Estimates from a network trained on simulations for possibly hypothetical materials

ML-HSE06 hybrid DFT predicts that MgBAs2P (space group I4122) has an electronic part of the polarisability (αel) of 14 Å³ per formula unit.
ML-r²SCAN+U+rVV10 predicts that Ba2Ti3Nb4O18 (space group P21/c) has a conduction-band density-of-states effective mass of 2.6 m_e.
ML-r²SCAN+rVV10 predicts that Sr3Pd2Te3 (space group Cmcm) has a colour parameter L* of 63.
ML-r2SCAN meta-GGA predicts that Ti4Fe4Si7 (space group I4/mmm) has a ρ0 × λ of 35 ×10⁻¹⁶ Ω m².
ML-r²SCAN+rVV10 predicts that CaMoO4(001) with a Sn(100) overlayer has an equilibrium interfacial distance d0 of 2.8 Å.
ML-r²SCAN+rVV10 predicts that monoclinic NbSe3(10-1) on top of tetragonal ZrH2(101) has a work function of NbSe3 minus that of ZrH2 of 1.1 eV.
ML-r2SCAN meta-GGA predicts that Ca5Y5In2Cu8 (space group Cmmm) has a dip reflectivity R_dip of 39 %.
ML-r2SCAN meta-GGA gives Y3MgInS7 (space group C2/m) an energy of the next conduction band above the lowest one of 0.3 eV.
ML-r2SCAN meta-GGA gives Ni3ClIr2 (space group P4/mmm) an elastic constant C66 of 84 GPa.
ML-r²SCAN+rVV10 and r²SCAN gives ordered Zn0.5Cd0.5S (space group Pmn21) a (e31,f²/ε)_max of 1.5 GPa.
ML-r2SCAN meta-GGA predicts that AgBiS2 (space group P63/mmc) has a SOC-corrected formation energy of -0.2 eV atom⁻¹.
ML-r2SCAN meta-GGA predicts that Ni3B3Pd10Pt2W2 (space group P31m) has a density of states at the Fermi level of 0.57 per eV per atom.
ML-r2SCAN meta-GGA gives PuGa2O4 (space group Cmcm) a best-axis ρλ of 38 ×10⁻¹⁶ Ω m².
ML-r²SCAN shifted to the HSE06 gap predicts that KLaEuH6 (space group P3) has a lowest photon energy with direct absorption coefficient α_dir ≥ 10 μm⁻¹ of 1.9 eV.
ML-r2SCAN meta-GGA gives LaHfF7 (space group P21) a glass limit of κ_lat of 0.68 W m⁻¹ K⁻¹.
ML-r2SCAN meta-GGA gives Ca6La5Ga5 (space group P4/mmm) an imaginary permittivity ε″ at 633 nm of 19.
ML-r²SCAN and r²SCAN+rVV10 predicts that LiBiSnSe4 (space group Imma) has an ionic dielectric constant ε_ion of 13.
ML-r2SCAN meta-GGA gives Sr2Ni9Ge (space group Cmmm) an optical dielectric constant (real part, 633 nm) of -8.
ML-r²SCAN+U gives Li6Np3In3Mo2Br30 (space group P2) a ΔE to next VB (same spin) of 0.03 eV.
ML-r2SCAN meta-GGA gives YSc2Ru (space group Cmcm) a ρ0 × λ of 23 ×10⁻¹⁶ Ω m².
ML-r²SCAN+rVV10 predicts that Ba6MgCd2Sb3As3 (space group C2/c) has a ZPE of 19 meV/atom.
ML-r²SCAN+rVV10 shifted to the HSE06 gap gives Se3H2Na2O5 (space group P21212) a birefringence in the long-wavelength limit of 0.13.
ML-r²SCAN+rVV10 predicts that Rb2Sb4Se7 (space group C2/c) has a transverse elastic wave velocity vt of 1.4 km s⁻¹.
ML-r²SCAN+U gives Cs2MnFe2Ag2F16 (space group Imm2) a vibrational free energy at 100 K of 41 meV/atom.
ML-r2SCAN meta-GGA gives FZn3Ga2 (space group P-3m1) an elastic constant C11 of 105 GPa.
ML-r2SCAN meta-GGA predicts that TiRhIn5 (space group P4/mmm) has a minimum unscreened plasma energy over polarizations of 3.2 eV.
ML-r²SCAN and HSE06 gives SrLa2O4 (space group R3) an IIR of the strongest band of 1751 km/mol.
ML-r²SCAN and HSE06 predicts that CsFeP2Te7 (space group C2) has a hydrostatic charge coefficient dh (absolute value) of 8.2 pC/N.
ML-r²SCAN with HSE06 band edges gives the point defect O_P in Mg7P10 (space group Fdd2) (remark: further charges may be stable) a (0/-1) level's depth below the conduction band minimum of 0.6 eV.
ML-r2SCAN meta-GGA predicts that Hf4Co4Sn9Ge3 (space group P4/mmm) has an ε″ (interband, 5 eV) of 12.
ML-r²SCAN+rVV10 predicts that Te68Se26Ga6 glass (remark: a learned potential made the glass) has an average nearest-neighbor bond length of 2.69 Å.
ML-r²SCAN+U predicts that Cd14ZnCoO16 (space group P4/mmm) has a ΔE to next VB (same spin) of 0.02 eV.